{"formula": "Pd2Ga5", "sg": "C2/c", "xc": "ML-r²SCAN", "interband ε2 (0.75 eV)": 58}
{"formula": "CaYRuPt", "sg": "Pmmn, orthorhombic", "xc": "ML-r²SCAN", "interband ε2 (0.75 eV)": 36.4}
{"formula": "TiCr2Ni9", "sg": "P4/mmm", "xc": "ML-r²SCAN", "interband ε2 (0.75 eV)": 51}
{"formula": "AlSiBiAu", "sg": "R3m, rhombohedral", "xc": "ML-r²SCAN", "interband ε2 (0.75 eV)": 10.5}
{"formula": "Ir2AgZn3", "sg": "P4/mmm, tetragonal", "xc": "ML-r²SCAN", "interband ε2 (0.75 eV)": 30.5}
{"formula": "Rb2Ni6AgAu3O12", "sg": "R3m, rhombohedral", "xc": "ML-r²SCAN", "interband ε2 (0.75 eV)": 7.4}
{"formula": "MgPt2N4", "sg": "R-3m, rhombohedral", "xc": "ML-r²SCAN", "interband ε2 (0.75 eV)": 15.9}
{"formula": "Ba2Au3MgGe4", "sg": "P-4m2", "xc": "ML-r²SCAN", "interband ε2 (0.75 eV)": 37.0}
{"formula": "Pd2Pt9Zn4", "sg": "Cmmm, orthorhombic", "xc": "ML-r²SCAN", "interband ε2 (0.75 eV)": 65}
{"formula": "MgU2Ti5GaN4", "sg": "Pm-3m, cubic", "xc": "ML-r²SCAN", "interband ε2 (0.75 eV)": 42.2}
{"formula": "Ca2Al3CoSi3", "sg": "R-3m, rhombohedral", "xc": "ML-r²SCAN", "interband ε2 (0.75 eV)": 12.1}
{"formula": "Ba3Cu2Ga2", "sg": "C2/m, monoclinic", "xc": "ML-r²SCAN", "interband ε2 (0.75 eV)": 37.1}
{"formula": "La2Cu2Al", "sg": "P4/mbm, tetragonal", "xc": "ML-r²SCAN", "interband ε2 (0.75 eV)": 52}
{"formula": "Al9Fe12MoRh2", "sg": "C2, monoclinic", "xc": "ML-r²SCAN", "interband ε2 (0.75 eV)": 54}
{"formula": "MgRh6Au2", "sg": "C2/m, monoclinic", "xc": "ML-r²SCAN", "interband ε2 (0.75 eV)": 110}
{"formula": "ZrVMo2", "sg": "Pmmm, orthorhombic", "xc": "ML-r²SCAN", "interband ε2 (0.75 eV)": 61}
{"formula": "Mg3PdIn2", "sg": "Cmmm, orthorhombic", "xc": "ML-r²SCAN", "interband ε2 (0.75 eV)": 66}
{"formula": "Pd3SbTe", "sg": "Pmc21", "xc": "ML-r²SCAN", "interband ε2 (0.75 eV)": 54}
{"formula": "Ti4Rh3Zn", "sg": "P4/mmm", "xc": "ML-r²SCAN", "interband ε2 (0.75 eV)": 50.6}
{"formula": "Sr3Pd4P2", "sg": "C2/m, monoclinic", "xc": "ML-r²SCAN", "interband ε2 (0.75 eV)": 16.7}
{"formula": "La2Y2Sn6Ir7", "sg": "R3, rhombohedral", "xc": "ML-r²SCAN", "interband ε2 (0.75 eV)": 26.8}
{"formula": "Ni2Ru5GaB2", "sg": "P4/mbm, tetragonal", "xc": "ML-r²SCAN", "interband ε2 (0.75 eV)": 73}
{"formula": "Gd4Si2Ge2IrRh", "sg": "P4/mbm, tetragonal", "xc": "ML-r²SCAN", "interband ε2 (0.75 eV)": 25.0}
{"formula": "CaPt12", "sg": "I4/mmm, tetragonal", "xc": "ML-r²SCAN", "interband ε2 (0.75 eV)": 86}